Machine-learning estimates, not calculations

formula & method & remark & result \\
\hline
Pm-3m CuAu3(100) on Pm-3n Mo3Si(100) & ML-r2SCAN+rVV10 & - & work of interfacial separation 3.64 J/m2 \\
ThGe (100) grown on Na (110) & ML-r2SCAN+rVV10 & - & work of interfacial separation 0.83 J/m2 \\
P42/nmc HfO2(001) on F-43m CdSe(110) & ML-r2SCAN+rVV10 & - & work of interfacial separation 0.56 J/m2 \\
SrHg (110) grown on Si$_{3}$Ge (112) [diamond structure (110)] & ML-r2SCAN+rVV10 & this method failed a lab check: work of separation & work of interfacial separation 2.09 J/m2 \\
Mo (111) grown on LaGa$_{2}$ (0001) & ML-r2SCAN+rVV10 & - & work of interfacial separation 4.21 J/m2 \\
cubic ZnS (110) grown on InNbO$_{4}$ (110) & ML-r2SCAN+rVV10 & - & work of interfacial separation 1.22 J/m2 \\
cubic HfO$_{2}$ (111) grown on KAuO$_{2}$ (001) & ML-r2SCAN+rVV10 & - & work of interfacial separation 0.35 J/m2 \\
IrSi (101) grown on HfN (100) & ML-r2SCAN+rVV10 & - & work of interfacial separation 2.79 J/m2 \\
Pm-3m SrHg(111) on I4122 CdAs2(110) & ML-r2SCAN+rVV10 & this method failed a lab check: work of separation & work of interfacial separation 1.5 J/m2 \\
Zr$_{3}$Te (110) grown on NiMnSb (110) & ML-r2SCAN+rVV10 & - & work of interfacial separation 3.31 J/m2 \\
Ta$_{2}$Si (112) grown on MgTe (10$\bar{1}$0) & ML-r2SCAN+rVV10 & this method failed a lab check: work of separation & work of interfacial separation 1.62 J/m2 \\
MoGe$_{2}$ (001) grown on Cu (111) & ML-r2SCAN+rVV10 & - & work of interfacial separation 2.99 J/m2 \\
Fe (110)/Sr-terminated SrVO$_{3}$ (001) (cubic perovskite type) & ML-r2SCAN+rVV10 & this method has passed no lab check, and failed one on pairs that react & work of separation (WoS) 1.21 J/m2 \\
Pnma Co2Si(100) on P21212 Pd7Se4(010) & ML-r2SCAN+rVV10 & - & work of interfacial separation 3.39 J/m2 \\
Ni$_{2}$Ge (101) grown on hexagonal C (0001) & ML-r2SCAN+rVV10 & - & work of interfacial separation 0.37 J/m2 \\
KN$_{3}$ (112) grown on LiF (100) & ML-r2SCAN+rVV10 & - & work of interfacial separation 0.39 J/m2 \\
Lu$_{2}$Si$_{2}$O$_{7}$ (110) grown on CuInSe$_{2}$ (101) & ML-r2SCAN+rVV10 & - & work of interfacial separation 0.4 J/m2 \\
I4/mmm In(101) on I4/mcm Ta2Si(101) & ML-r2SCAN+rVV10 & - & work of interfacial separation 2.37 J/m2 \\
Ba$_{2}$Nb$_{5}$O$_{9}$ (001) grown on Li$_{2}$Se (110) & ML-r2SCAN+rVV10 & this method failed a lab check: work of separation & work of interfacial separation 0.76 J/m2 \\
NdHg (111) grown on Na$_{3}$Sb (0001) & ML-r2SCAN+rVV10 & this method failed a lab check: work of separation & work of interfacial separation 1.15 J/m2 \\
Nb$_{3}$B$_{2}$ (111) grown on TiSe (10$\bar{1}$0) & ML-r2SCAN+rVV10 & - & work of interfacial separation 2.83 J/m2 \\
Ag (110) grown on V$_{2}$C (010) & ML-r2SCAN+rVV10 & - & work of interfacial separation 2.52 J/m2 \\
HfGeTe$_{4}$ (010) grown on CdZnTe$_{2}$ (100) [zincblende (110)] & ML-r2SCAN+rVV10 & - & work of interfacial separation 0.16 J/m2 \\
Nb$_{4}$AlC$_{3}$ (0001) grown on Ti$_{3}$Al (0001) & ML-r2SCAN+rVV10 & - & work of interfacial separation 4.47 J/m2 \\
HfTe$_{5}$ (010) grown on Rh (110) & ML-r2SCAN+rVV10 & - & work of interfacial separation 2.04 J/m2 \\
MoB$_{2}$ (10$\bar{1}$4) grown on TaMoN (001) & ML-r2SCAN+rVV10 & - & work of interfacial separation 2.5 J/m2 \\
BP (110) grown on CaI$_{2}$ (0001) & ML-r2SCAN+rVV10 & - & work of interfacial separation 0.2 J/m2 \\
CuAu (101) grown on Tm$_{2}$O$_{2}$S (01$\bar{1}$1) & ML-r2SCAN+rVV10 & this method failed a lab check: work of separation & work of interfacial separation 1.2 J/m2 \\
LiZn (100) grown on Be (0001) & ML-r2SCAN+rVV10 & - & work of interfacial separation 2.01 J/m2 \\
Cd (0001)/ZrO$_{2}$ (110) (polar orthorhombic hafnia structure) & ML-r2SCAN+rVV10 & this method failed a lab check: a work of adhesion's change between two substrates & work of separation (WoS) 0.71 J/m2 \\
Fe (110)/NiSi$_{2}$ (111) (fluorite type) & ML-r2SCAN+rVV10 & this method has passed no lab check, and failed one on pairs that react & work of separation (WoS) 3.65 J/m2 \\
NdSe (100) grown on SmSF (001) & ML-r2SCAN+rVV10 & this method failed a lab check: work of separation & work of interfacial separation 1.34 J/m2 \\